A fitted model's guesses for materials that may not exist (not first-principles results):

crystal	functional	remark	WF_eff [eV]
Os$_{3}$Ir gate on amorphous hafnium oxide, with 4.5 interfacial O atoms per nm²	ML-r²SCAN	a learned potential made the glass; this method failed a lab check	5.12
crystalline W$_{3}$Ti gate on amorphous alumina	ML-r²SCAN	a learned potential made the glass; this method failed a lab check	4.20
crystalline Nb$_{3}$Ta gate on amorphous zirconia, with 4.5 interfacial O atoms per nm²	ML-r²SCAN	a learned potential made the glass; this method failed a lab check	3.78
crystalline Pt$_{3}$Al gate on amorphous zirconia	ML-r²SCAN	a learned potential made the glass; this method failed a lab check	4.84
Pb on amorphous HfSiO4	ML-r²SCAN	a learned potential made the glass; this method failed a lab check	4.23
crystalline Cr$_{3}$Ir gate on amorphous alumina, with 4.5 interfacial O atoms per nm²	ML-r²SCAN	a learned potential made the glass; this method failed a lab check	4.98
crystalline Y$_{3}$Ag gate on amorphous alumina, with 2 interfacial O atoms per nm²	ML-r²SCAN	a learned potential made the glass; this method failed a lab check	3.30
AlY gate on amorphous hafnium oxide	ML-r²SCAN	a learned potential made the glass; this method failed a lab check	3.31
Ir3Y on amorphous HfO2	ML-r²SCAN	a learned potential made the glass; this method failed a lab check	3.95
crystalline Sc$_{3}$Ru gate on amorphous hafnium silicate, with 2 interfacial O atoms per nm²	ML-r²SCAN	a learned potential made the glass; this method failed a lab check	3.75
largely disordered AgW on amorphous Al2O3 with 2 O/nm² between them	ML-r²SCAN	a learned potential made the glass; this method failed a lab check	4.29
RuOs gate on amorphous silica	ML-r²SCAN	a learned potential made the glass; this method failed a lab check	4.44
ZnZr gate on amorphous hafnium silicate, with 7 interfacial O atoms per nm²	ML-r²SCAN	a learned potential made the glass; this method failed a lab check	4.14
crystalline titanium carbide gate on amorphous silica	ML-r²SCAN	a learned potential made the glass; this method failed a lab check	4.65
largely disordered BaZr gate on amorphous alumina, with 4.5 interfacial O atoms per nm²	ML-r²SCAN	a learned potential made the glass; this method failed a lab check	2.97
Ru$_{3}$Ir gate on amorphous alumina	ML-r²SCAN	a learned potential made the glass; this method failed a lab check	4.59
crystalline MoOs gate on amorphous zirconia, with 7 interfacial O atoms per nm²	ML-r²SCAN	a learned potential made the glass; this method failed a lab check	4.81
crystalline Ti3Ir on amorphous HfO2 with 7 O/nm² between them	ML-r²SCAN	a learned potential made the glass; this method failed a lab check	3.84
Ir$_{3}$Sb gate on amorphous alumina	ML-r²SCAN	a learned potential made the glass; this method failed a lab check	4.84
Nb3Mo on amorphous ZrO2	ML-r²SCAN	a learned potential made the glass; this method failed a lab check	3.93
Hf$_{3}$Cr gate on amorphous hafnium silicate	ML-r²SCAN	a learned potential made the glass; this method failed a lab check	3.90
ScW gate on amorphous zirconia, with 4.5 interfacial O atoms per nm²	ML-r²SCAN	a learned potential made the glass; this method failed a lab check	3.52
ReZr gate on amorphous hafnium silicate	ML-r²SCAN	a learned potential made the glass; this method failed a lab check	3.91